crystal & space group & case & theory & remark & result \\
\hline
Ge₁₃Zr₂₀ & P2/m, no. 10 & - & ML-r²SCAN & - & bulk resistivity at room temperature 80 μΩ-cm \\
a-Nb₀.₇Ge₀.₃O₂.₃₅/GaN heterojunction & - & - & ML-r²SCAN with hybrid band edges & a learned potential made the glass; this method failed a lab check & CBO (Nb₀.₇Ge₀.₃O₂.₃₅ relative to GaN) 1.0 eV \\
Rh(111) on Mo2C(110) (ζ-Fe2N structure) & - & - & ML-r²SCAN+rVV10 & this method failed a lab check & work of separation 4.7 J m⁻² \\
Ca4ZnSi2N6 & Fddd & Li on Ca's site, in the growth that favours it most & ML-r²SCAN with HSE06 band edges & further charges may be stable & energy of defect formation with the Fermi level at the gap centre 0.6 eV \\
InNTiZr & P6₃mc, no. 186 & vacancy-mediated nitrogen self-diffusion, path: the easiest & ML-r²SCAN on a learned potential's paths & - & migration energy 3.2 eV \\
thorium titanate & C2/c, no. 15 & substitutional indium on the titanium site & ML-HSE06 & further charges may be stable & (-/0) CTL above the VBM 0.8 eV \\
O₁₂Ra₂Si₃Ti₂ & P2₁3, no. 198 & - & ML-HSE06 & - & estimated bandgap energy 4.7 eV \\
In0.8125Ga0.1875P/In0.125Ga0.875As0.6875Sb0.3125 on InP(110) & - & - & ML-HSE06+SOC & this method failed a lab check & VBO (In₀.₈₁₂₅Ga₀.₁₈₇₅P relative to In₀.₁₂₅Ga₀.₈₇₅As₀.₆₈₇₅Sb₀.₃₁₂₅) -0.7 eV \\
amorphous Ag₁₂Si₁₄Te₆₃Se₁₁ & - & - & ML-r²SCAN+rVV10 & a learned potential made the glass & ρ 5.5 g cm⁻³ \\
Y₂O₃(110)/cubic HfO₂(111) stack & - & - & ML-r²SCAN+rVV10 with HSE06 band edges & - & VBO (Y₂O₃ relative to HfO₂) -0.3 eV \\
Sm2ReBC & Pnma & (110) surface & ML-r²SCAN & - & WF 3.0 eV \\
ordered Ge₀.₅Sn₀.₅O₂ & P3₁21, no. 152 & Ge–Sn exchange defect, charge: 0 & ML-r²SCAN & - & swap energy ΔE_swap for two nearby atoms 0.2 eV \\
C₃In₃Nb₄Rh₂ & C2/c, no. 15 & - & ML-r²SCAN & - & intraband plasma frequency 3.0 eV \\
Ba₂CdCu & P6₃/mmc, no. 194 & (0001) face & ML-r²SCAN & - & WF 2.4 eV \\
Ba₃P₄Si₂ & P2₁/c, no. 14 & - & ML-r²SCAN+rVV10 & - & compression modulus 50 GPa \\
AgI₂Rb & Cmcm, no. 63 & neutral iodine vacancy, I-rich conditions & ML-r²SCAN+rVV10 & - & defect formation energy 2.6 eV \\
NbCr₂/H-terminated diamond(111) stack & - & - & ML-r²SCAN & - & interfacial energy γ 1.9 J m⁻² \\
C₃₂H₃₆Ta₂O₄Mo₂ & P1̄, no. 2 & - & ML-r²SCAN+rVV10 & - & electron effective mass m* 11 m₀ \\
Li(110)–MgAl₂O₄(001) interface & - & - & ML-r²SCAN+rVV10 with HSE06 band edges & - & Schottky barrier height for electrons 1.6 eV \\
O₄SnTi & Cmmm, no. 65 & - & ML-PBE0 & - & high-frequency dielectric constant ε∞ 4.7 \\
a-Mg₀.₆Ga₀.₄O₁.₂/1L MoTe₂ heterojunction & - & - & ML-r²SCAN with hybrid band edges & a learned potential made the glass; this method failed a lab check & CBO (Mg₀.₆Ga₀.₄O₁.₂ relative to MoTe₂) 1.4 eV \\
Ir₂MoTi & P4/mmm, no. 123 & (101) face & ML-r²SCAN & - & surface energy γ 2.8 J m⁻² \\
ThOSe(001)/cubic CdS(110) stack & - & - & ML-r²SCAN+rVV10 with HSE06 band edges & - & VBO (ThOSe relative to CdS) 0.3 eV \\
CaNbO₆Sb & Pna2₁, no. 33 & (010) face & ML-r²SCAN & - & IP 7.2 eV \\
interface of Ge₁₋ₓSnₓ (x = 0.0625) with AlₓGa₁₋ₓAs (x = 0.0625), coherently strained to (110)-oriented Ge & - & - & ML-HSE06+SOC & this method failed a lab check & CBO (Al₀.₀₆₂₅Ga₀.₉₃₇₅As relative to Ge₀.₉₃₇₅Sn₀.₀₆₂₅) 0.1 eV \\
Be₂Cs₂Se₉Y₂ZnZr & P1̄, no. 2 & neutral zirconium vacancy, Zr-rich conditions & ML-r²SCAN+rVV10 & - & defect formation energy 7.2 eV \\
Al₇Cu₂Er₄Rh & R3m, no. 160 & neutral aluminum vacancy, Al-rich conditions & ML-r²SCAN & - & defect formation energy 1.9 eV \\
Bi₂O₁₂ScSr₄Y & P2₁/c, no. 14 & - & ML-r²SCAN+rVV10 & - & formation energy -2.7 eV atom⁻¹ \\
Al₂B₃ & R3̄m, no. 166 & - & ML-r²SCAN & - & estimated bandgap energy 0.0 eV \\
SrSb₂O₆(101̄2) on cubic ZnS(110) & - & - & ML-r²SCAN+rVV10 & this method failed a lab check & work of separation 0.9 J m⁻² \\
Ra₂S₄Sn & P2₁/c, no. 14 & - & ML-r²SCAN and r²SCAN+rVV10 & - & high-frequency dielectric constant ε∞ 4.8 \\
Ca5Cu & Cmmm & (111) surface & ML-r²SCAN & - & WF 2.8 eV \\